Q: What does ML-r²SCAN give for FrAgNiF$_{6}$ (francium silver nickel fluoride) [P312]?
A: The predicted band gap is 1.03 eV.

Q: What does ML-r²SCAN+rVV10 give for HfCrSiGeO5 [P21/c]?
A: The predicted band gap is 0.83 eV.

Q: What does ML-r²SCAN+rVV10 give for Sr$_{2}$CuZn$_{2}$Sn$_{3}$ intermetallic [P6$_{3}$/mmc]?
A: The predicted band gap is 0.00 eV.

Q: What does ML-r²SCAN+rVV10 give for Sn$_{3}$GeO$_{5}$ [Pmc2$_{1}$]?
A: The predicted band gap is 1.57 eV.

Task: estimate the ML-r²SCAN result for Y$_{4}$Ir$_{3}$Au intermetallic [P4/mmm].
Answer: predicted band gap 0.00 eV

Q: What does ML-r²SCAN give for ReCo$_{2}$Fe$_{2}$AlPu [P4/mmm]?
A: The predicted band gap is 0.00 eV.

Q: What does ML-r²SCAN+D4 give for Al$_{4}$As$_{6}$O$_{21}$ [P$\bar{6}$2c]?
A: The predicted band gap is 4.12 eV.

Q: What does ML-r²SCAN+rVV10 give for NaPaAs$_{2}$ (sodium protactinium arsenide) [R$\bar{3}$m]?
A: The predicted band gap is 1.26 eV.

Task: estimate the ML-r²SCAN+rVV10 result for AlTlS$_{3}$ (aluminum thallium sulfide) [R32].
Answer: predicted band gap 0.85 eV

Task: estimate the ML-r²SCAN result for Co$_{3}$Al$_{5}$ intermetallic [P$\bar{1}$].
Answer: predicted band gap 0.00 eV

Task: estimate the ML-OFR2 result for HfMn$_{3}$Si (hafnium manganese silicide) [R$\bar{3}$m].
Answer: predicted band gap 0.00 eV

Task: estimate the ML-r²SCAN result for Zr6VHgSb7Pd2 [P4/mmm].
Answer: predicted band gap 0.00 eV

Task: estimate the ML-r²SCAN result for Ca3V2Ga4Si3 [Imm2].
Answer: predicted band gap 0.00 eV

Task: estimate the ML-r²SCAN result for ZrTiGePtO$_{8}$ [I$\bar{4}$2m].
Answer: predicted band gap 1.77 eV

Q: What does ML-r²SCAN+rVV10 give for CsPt$_{2}$Bi$_{2}$ intermetallic [C2/m]?
A: The predicted band gap is 0.00 eV.

Task: estimate the ML-r²SCAN result for Ba3Ru2O9 [R-3m].
Answer: predicted band gap 0.00 eV